Values estimated by a neural network for possibly hypothetical materials (not simulated directly).

formula; symmetry; theory; result
Cr3B4; Immm, no. 71; ML-r²SCAN; average linear thermal expansion coefficient at 300 K 6.2 ppm/°C
W5Pt6; Cmmm, no. 65; ML-r2SCAN, quasi-harmonic to first order; mean linear thermal expansion coefficient at 300 K from r2SCAN 6.8 ppm/°C